Output of a DFT surrogate:

When amorphous Ta24.5Al8.2O55.2N12.1 is calculated with ML-r2SCAN+rVV10 (remark: a learned potential made the glass), the density is 7.3 g/cc.

We ran ML-r2SCAN+rVV10 on the (11-23) face of GaAlSbAs (space group R3m, #160) and found that its work function is 4.6 eV.

We ran ML-HSE06 on Si_C in CuBC4N4 (space group P-43m, #215) (remark: further charges may be stable) and found that its (0/+) charge transition level above the VBM is 0.8 eV.

When Y4Ga2O9 (space group P21/c) is calculated with ML-r²SCAN, the high-frequency dielectric constant is 3.6.